| Compound | Space group | Case | Functional | Remark | Result |
|---|---|---|---|---|---|
| BaSr₂SnN | P4/mmm | - | ML-r2SCAN, quasi-harmonic to first order | - | mean linear thermal expansion coefficient at 300 K from r2SCAN 14.2 ×10⁻⁶ K⁻¹ |
| Mg₁₂CdIn₂Ge₂O₂₀ | R3 | - | ML-r²SCAN | - | average LTC at 300 K excluding isotope scattering, from r2SCAN Boltzmann transport calculations 8.1 W/mK |
| Ba2LaS7B2 | R-3m | - | ML-r²SCAN | - | plasma frequency 1.72 eV |
| (100)-oriented zinc selenide surface | F4̄3m | from the bulk band edges | ML-HSE | - | ionisation energy 5.90 eV |
| chromium(110) in contact with yttrium orthosilicate (001) | - | - | ML-r2SCAN+rVV10 with HSE06 band edges | - | n-type barrier height 2.65 eV |
| SrMgMo3O8 | P63mc | - | ML-r2SCAN+U | - | formation enthalpy -2.35 eV per atom |
| Ti₁₀MnGeC | P4/mmm | - | ML-r²SCAN | - | plasma frequency 2.16 eV |
| Cu(Cd) alloy at 650 K | - | - | ML-r²SCAN | - | grain-boundary segregation free energy ΔG_seg -0.50 eV |
| (100)-oriented Ba₂Ge surface | Fm3̄m | - | ML-r2SCAN+rVV10 | - | γ_surf 0.50 J/m2 |
| Rb2K3AgP2 | P63/mmc | at 300 K | ML-r2SCAN+rVV10 | - | isotope-pure lattice thermal conductivity (LTC) 0.88 W/mK |
| (121)-oriented CaTaO₃ surface | Imma | - | ML-r²SCAN | - | γ_surf 1.22 J/m2 |
| amorphous Al45Hf34Si21 oxide | - | - | ML-r2SCAN+rVV10 | a learned potential made the glass | density 5.39 g/cm3 |
| Cr(110) on TaSi2(10−11) (C40 structure) | - | - | ML-r2SCAN+rVV10 | this method failed a lab check | interface separation energy 3.93 J/m2 |
| Hf₀.₇B₀.₃O₁.₈₅/gallium nitride | - | - | ML-r2SCAN with hybrid band edges | a learned potential made the glass; this method failed a lab check | conduction band offset Ec(Hf₀.₇B₀.₃O₁.₈₅) − Ec(GaN) 2.38 eV |
| TlSmZnTe₃ | Cmcm | at a temperature of 300 K | ML-r2SCAN+rVV10 | - | isotope-pure lattice thermal conductivity (LTC) 0.60 W/mK |
| melt-quenched amorphous 70TiO₂–30SiO₂ (mol%) | - | - | an ML model of a learned potential | - | density 3.49 g/cm3 |
| melt-quenched amorphous 32.4La₂O₃–59.2HfO₂–8.5Ta₂O₅ (mol%) | - | - | ML-r2SCAN+rVV10 | a learned potential made the glass | elastic modulus 103 GPa |
| Zr₁₂TaTi₂C₁₂ | P4₂/mmc | - | ML-r²SCAN | - | modulus of rigidity (G) 150 GPa |
| Li₅MgSbTe₂ | P2₁ | - | ML-r²SCAN | - | modulus of rigidity (G) 19.0 GPa |
| Rb₂In₂As₂O | P6₃/mmc | - | ML-r2SCAN+rVV10 | - | hole effective mass 0.64 m_0 |
| Sr14SiSn2W7O39 | P-1 | - | ML-r2SCANh | - | high-frequency dielectric constant ε∞ 4.30 |
| Mn₂VZnPd₄Pt₄ | I4/mmm | - | ML-r²SCAN | - | B0 189 GPa |
| In₀.₀₆₂₅Ga₀.₉₃₇₅As₀.₇₅Sb₀.₂₅/Al₀.₁₈₇₅Ga₀.₈₁₂₅As₀.₁₂₅Sb₀.₈₇₅ interface, pseudomorphic on InP(001) | - | - | ML-HSE06 with spin–orbit coupling | this method failed a lab check | conduction band offset Ec(Al₀.₁₈₇₅Ga₀.₈₁₂₅As₀.₁₂₅Sb₀.₈₇₅) − Ec(In₀.₀₆₂₅Ga₀.₉₃₇₅As₀.₇₅Sb₀.₂₅) 0.64 eV |
| Zr₅RuZn₃ | P6₃/mcm | - | ML-r²SCAN | - | B0 116 GPa |